{"formula": "BeFeIr4", "sg": "F-43m", "xc": "ML-r²SCAN", "highest spin moment in any atom-centred sphere [Bohr magnetons]": 3.29}
{"formula": "Eu3MnSi4MoP7", "sg": "Pnma", "xc": "ML-r²SCAN", "highest spin moment in any atom-centred sphere [Bohr magnetons]": 6.77}
{"formula": "Mg3VF8", "sg": "R-3m", "xc": "ML-r2SCAN+U+rVV10", "highest spin moment in any atom-centred sphere [Bohr magnetons]": 2.33}
{"formula": "FeIr2Te6", "sg": "C2/m", "xc": "ML-r2SCAN+rVV10", "highest spin moment in any atom-centred sphere [Bohr magnetons]": 2.39}
{"formula": "CaCo2Ga", "sg": "Pmma", "xc": "ML-r²SCAN", "highest spin moment in any atom-centred sphere [Bohr magnetons]": 1.83}
{"formula": "PdIr2", "sg": "Pnma", "xc": "ML-r²SCAN", "highest spin moment in any atom-centred sphere [Bohr magnetons]": 0.28}
{"formula": "Mn4Zn4Ag5Au5", "sg": "C2/m", "xc": "ML-r²SCAN", "highest spin moment in any atom-centred sphere [Bohr magnetons]": 4.15}
{"formula": "Cu2FeI4", "sg": "I-42m", "xc": "ML-r2SCAN+U+rVV10", "highest spin moment in any atom-centred sphere [Bohr magnetons]": 3.57}
{"formula": "Ag2OsF6", "sg": "C2/m", "xc": "ML-r²SCAN", "highest spin moment in any atom-centred sphere [Bohr magnetons]": 1.06}
{"formula": "YbGaFeNiC", "sg": "C2", "xc": "ML-r²SCAN", "highest spin moment in any atom-centred sphere [Bohr magnetons]": 1.97}
{"formula": "Ga5Co30Sn2Ge3", "sg": "P4mm", "xc": "ML-r²SCAN", "highest spin moment in any atom-centred sphere [Bohr magnetons]": 2.07}
{"formula": "HfFe6Al5", "sg": "P2/m", "xc": "ML-r²SCAN", "highest spin moment in any atom-centred sphere [Bohr magnetons]": 2.36}
{"formula": "LuCrB4", "sg": "Pbam", "xc": "ML-r²SCAN", "highest spin moment in any atom-centred sphere [Bohr magnetons]": 1.60}
{"formula": "CaYNi2Sn4", "sg": "Pm", "xc": "ML-r²SCAN", "highest spin moment in any atom-centred sphere [Bohr magnetons]": 0.29}
{"formula": "MgP3Cu2", "sg": "P4/mmm", "xc": "ML-r²SCAN", "highest spin moment in any atom-centred sphere [Bohr magnetons]": 0.33}
{"formula": "Ta3AlGa6Co8Pt2", "sg": "I4/mmm", "xc": "ML-r²SCAN", "highest spin moment in any atom-centred sphere [Bohr magnetons]": 1.21}
{"formula": "ZrTa2Ru3", "sg": "P4/mmm", "xc": "ML-r²SCAN", "highest spin moment in any atom-centred sphere [Bohr magnetons]": 0.36}
{"formula": "SrFe2Ga2C", "sg": "P4/mmm", "xc": "ML-r²SCAN", "highest spin moment in any atom-centred sphere [Bohr magnetons]": 2.08}
{"formula": "SrNiZr2N4", "sg": "Cmcm", "xc": "ML-r²SCAN", "highest spin moment in any atom-centred sphere [Bohr magnetons]": 0.90}
{"formula": "Ba3Mn4Si4", "sg": "I-43m", "xc": "ML-r²SCAN", "highest spin moment in any atom-centred sphere [Bohr magnetons]": 3.54}
{"formula": "La5MnAt3N16", "sg": "P-1", "xc": "ML-r2SCAN+U", "highest spin moment in any atom-centred sphere [Bohr magnetons]": 3.05}
{"formula": "LaMn2Pt10", "sg": "Cmcm", "xc": "ML-r²SCAN", "highest spin moment in any atom-centred sphere [Bohr magnetons]": 4.12}
{"formula": "Hf5MnZn4", "sg": "P4/mmm", "xc": "ML-r²SCAN", "highest spin moment in any atom-centred sphere [Bohr magnetons]": 1.38}
{"formula": "Sn3Ru4(PO4)6", "sg": "P-1", "xc": "ML-r2SCAN+U", "highest spin moment in any atom-centred sphere [Bohr magnetons]": 0.69}